Properties predicted by machine learning for possibly hypothetical materials (not first-principles results).

Calculations on Mg2CdTe3 in P42/mnm with ML-r2SCAN+rVV10 and PBEsol+U yield a static permittivity of 8.3.
With ML-DFT-r2SCAN, we obtain for trigonal Sb1 Y1 in No. 164 (remark: without LO-TO splitting) a top optical phonon of 171 cm⁻¹.
Calculations on H in an interstitial position in monoclinic Ba1 Cd2 N5 Ta1 Ti1 in No. 5 with ML-DD-RSH-CAM (remark: further charges may be stable) yield a transition level above valence band (+1/0) of 2.64 eV.
With ML-r2SCAN+rVV10, we obtain for the SrO(100) [Fm3̄m]/InI(001) [Cmcm] interface, lattice match 3 (remark: this method failed a lab check) a work of separation of 0.53 J/m².